## Ta3Au/InP (001) interface
ML-r2SCAN with HSE06 band edges results
remark: this method failed a lab check
electron barrier: 0.37 eV

## PdS2 bilayer
ML-r2SCAN+rVV10 results
remark: this method failed a lab check
work of separation: 0.400 J/m²

## ScRe2 on β-Ga2O3(010)
ML-r2SCAN with HSE06 band edges results
remark: this method failed a lab check
electron barrier: 0.18 eV

## tetragonal Ag2MgSnTe4 in I-4, Al at the Sn position
ML-HSE06 results
remark: further charges may be stable
transition level above valence band (0/-1): 0.04 eV

## amorphous Al2O3–Cd3Sr interface
ML-r2SCAN results
remark: a learned potential made the glass
unrelaxed work of separation: 1.50 J/m²

## rhombohedral PdSeF6 in R-3
ML-r2SCAN results
electron effective mass: 4.9 electron masses

## orthorhombic NaRh2B2 in Fddd
ML-r2SCAN results
bulk modulus: 144 GPa

## monoclinic Hg3In2S6(100) in C2/m
ML-r2SCAN results
ionization energy: 6.21 eV

## triclinic Na6NBr3 in P1, interstitial Br
ML-HSE06 results
remark: further charges may be stable
transition level above valence band (0/-1): 0.95 eV

## P63/mmc Re(10-11) on R-3m Cs2O(0001)
ML-r2SCAN+rVV10 with HSE06 band edges results
remark: this method failed a lab check
electron barrier: 1.63 eV

## InxGa1−xAs (x = 0.1875)/InAs1−xPx (x = 0.875) heterojunction grown on GaAs(001)
ML-HSE06 + spin-orbit coupling results
remark: this method failed a lab check
electron barrier from the first layer into the second: 0.00 eV

## triclinic Ce7(PO4)6(102) in P-1, from the bulk band edges
ML-r2SCAN+U results
ionization energy: 3.72 eV